Estimates, from a fitted model

For each compound: ML-estimated enthalpy of formation [eV/at.]; ML-estimated Debye temperature [K]; ML-estimated bulk modulus [GPa]; ML-estimated fusion temperature [kelvin]; ML-estimated volume per atom [Å³]
HfNiTe3 is -0.64 182 37.3 1400 25.4
H3Pt2 is 0.09 259 155 830 8.51
In2TiSe5 [Pnma] is -0.82 207 38.2 1100 24.8
magnesium orthotellurate [C2/c, #15] is -2.46 610 145 2100 10.70
Sn2Nd2Te7 is -0.90 175 40.3 1200 31.7
Cu3O4 is -0.58 400 122 1100 10.55
CsYF4 is -3.98 259 42.5 1200 18.49
disodium triselenide is -0.77 201 21.4 650 25.5